Estimated by a model fitted to DFT

surrogate r2SCAN+rVV10 run on GeTe (111) (Fm3̄m) with a WN (0001) (P6̄m2) overlayer (remark: this method failed a lab check: work of separation) finished: ideal work of separation = 1.85 J m⁻²
surrogate r2SCAN+rVV10 run on BiI₃ (0001) (R3̄) with a TaSb₂ (101̄) (C2/m) overlayer (remark: this method failed a lab check: work of separation) finished: ideal work of separation = 0.25 J m⁻²
surrogate r2SCAN+rVV10 run on Fm-3m Co2MnGa(100) on Cmc21 Y3GaO6(110) (remark: this method failed a lab check: work of separation) finished: ideal work of separation = 1.45 J m⁻²
surrogate r2SCAN+rVV10 run on Mg₃NF₃ (100) (Pm3̄m) with an Y₃Ge₅ (001) (Fdd2) overlayer (remark: this method failed a lab check: work of separation) finished: ideal work of separation = 1.13 J m⁻²
surrogate r2SCAN+rVV10 run on SrF₂ (110) (Fm3̄m) with a NaBr (100) (Fm3̄m) overlayer finished: ideal work of separation = 0.33 J m⁻²
surrogate r2SCAN+rVV10 run on CaHCl (001) (P4/nmm) with a Cu₂CdGeSe₄ (001) (I4̄2m) overlayer finished: ideal work of separation = 0.21 J m⁻²
surrogate r2SCAN+rVV10 run on C2/m TiO(001) on Fm-3m Ag(100) finished: ideal work of separation = 1.7 J m⁻²
surrogate r2SCAN+rVV10 run on Pbcn FeAl3Si2(001) on P6/mmm NdGa2(10-12) finished: ideal work of separation = 2.69 J m⁻²